# Properties predicted by machine learning for materials that may not exist

Formula; Space group; System; Theory; Remark; Result
Y2ZrO5; Cmcm; (110) surface; ML-RPBE; -; RPBE ΔE_ads(*N) 2.19 eV
strontium copper uranium sulfide Sr2CuUS5; Cmc21; -; ML-SCAN; -; predicted band-gap energy 0.31 eV
MoRh3/CdTe (001) contact; -; -; ML-r2SCAN meta-GGA; -; interfacial energy 1.03 J/m²
IrO2/4H-SiC (0001) contact; -; -; ML-r2SCAN meta-GGA; -; interfacial energy -3.84 J/m²
La2RhAgZn; P21/m; -; ML-r2SCAN meta-GGA; -; predicted band-gap energy 0.00 eV
amorphous Hf0.63Si0.21Zr0.16O2; -; -; ML-r²SCAN with HSE06's shift; "a learned potential made the glass; this method failed a lab check"; predicted Tauc gap 5.50 eV
Ca-Ni-Nb compound CaNi2Nb3; P-1; -; ML-r2SCAN meta-GGA; -; bulk elastic modulus 114 GPa
SbP3O9; P312; -; ML-r2SCAN meta-GGA; -; ε(0) 12.1